Formula & Symmetry & Method & K0 [GPa] \\
\hline
Pb₃InNb₁₂C₄ & Cmcm & ML-DFT-r2SCAN & 159 \\